compound, theory, remark, W_sep [J/m2]
"Fm-3m NbN(100) on P63mc AlN(11-20), fit 2", ML-r2SCAN+rVV10, this method failed a lab check, 1.95